According to ML-r2SCAN+rVV10, MgCd11Zn4Se16 (I-42m) has a shear modulus μ of 17 GPa.